Estimated by a model fitted to DFT

| formula | method | remark | work of separation W_sep [J m-2] |
|---|---|---|---|
| P6/mmm HfB2(11-20) on Pnma ZrGe(010) | ML-estimated r2SCAN+rVV10 | - | 4.15 |
| Nb2B3(111)/CaSnF6(11-20) interface | ML-estimated r2SCAN+rVV10 | this method failed a lab check: work of separation | 1.37 |
| X1 oxyorthosilicate-structured La2SiO5(−101) with an Al(111) overlayer | ML-estimated r2SCAN+rVV10 | this method failed a lab check: a work of adhesion's change between two substrates | 1.04 |
| NaCl(100)/BaCeO3(010) interface | ML-estimated r2SCAN+rVV10 | - | 0.51 |
| Pbam Ru5Si3(100) on Pnma PdSi(101) | ML-estimated r2SCAN+rVV10 | - | 3.73 |
| OsSi(100)/AgI(100) interface | ML-estimated r2SCAN+rVV10 | - | 1.51 |
| Li(110) on LaB6(111) (calcium hexaboride structure) | ML-estimated r2SCAN+rVV10 | this method has passed no lab check, and failed one on pairs that react | 1.43 |
| Ru(10-10)/Ir(110) interface | ML-estimated r2SCAN+rVV10 | - | 5.43 |
| NiSb(0001)/PtSi(011) interface | ML-estimated r2SCAN+rVV10 | - | 3.1 |
| Li3N(11-20)/TbN(100) interface | ML-estimated r2SCAN+rVV10 | - | 1.45 |
| Im-3m V(110) on Pnma NiGe(001) | ML-estimated r2SCAN+rVV10 | - | 3.78 |
| LiCl(100)/BaMoO4(001) interface | ML-estimated r2SCAN+rVV10 | - | 0.44 |
| Cu(100)/CuAlS2(110) interface | ML-estimated r2SCAN+rVV10 | this method failed a lab check: work of separation | 1.31 |
| Mo3Ge(100)/Nb3Si2(100) interface | ML-estimated r2SCAN+rVV10 | - | 4.56 |
| Fm-3m Co2MnSi(110) on C2/c BiO2(100) | ML-estimated r2SCAN+rVV10 | this method failed a lab check: work of separation | 0.99 |
| Fm-3m TbN(100) on P-3m1 MgBe2N2(0001) | ML-estimated r2SCAN+rVV10 | - | 1.13 |
| Ag(110)/Pt3Ge2(100) interface | ML-estimated r2SCAN+rVV10 | - | 2.28 |
| Mg(0001) on MgF2(101) (rutile structure) | ML-estimated r2SCAN+rVV10 | this method failed a lab check: a work of adhesion's change between two substrates | 0.49 |
| SrN2O6(111)/Sb2Te2Se(0001) interface | ML-estimated r2SCAN+rVV10 | - | 0.2 |
| LuRh2(100)/MgIn2S4(100) interface | ML-estimated r2SCAN+rVV10 | this method failed a lab check: work of separation | 2.89 |
| CuInSe2(101)/tetragonal GeO2(110) interface | ML-estimated r2SCAN+rVV10 | - | 0.89 |
| Pm-3m ZrRh3(111) on Fm-3m CeO2(110) | ML-estimated r2SCAN+rVV10 | this method failed a lab check: work of separation | 1.95 |
| hexagonal NbN(10-11)/ScTe(10-10) interface | ML-estimated r2SCAN+rVV10 | - | 1.67 |
| Th2N2Te(103)/Li3Sb(111) interface | ML-estimated r2SCAN+rVV10 | - | 0.8 |